A fitted model's guesses for materials that may not exist

Formula & Space group & Case & Theory & E_form [eV] \\
\hline
In3AgAs2Se2 & P-4m2, No. 115 & neutral point defect V_Ag, in the silver-rich limit & ML-r2SCAN+rVV10 & 0.55 \\
Zn4Cu2La2Ca & Cmmm, No. 65 & neutral point defect V_Zn, in the zinc-rich limit & ML-r²SCAN & 0.99 \\